Rough figures, taken from calculations and perturbed at random

baddeleyite-type HfO2, S-S pair (S_O–S_O) by approximate DFT-HSE06 (remark: a level of S_O–S_O may be missing) => binding energy (positive if they attract) (S_O(-1) + S_O(0) → S_O–S_O(-1)) 0.41 eV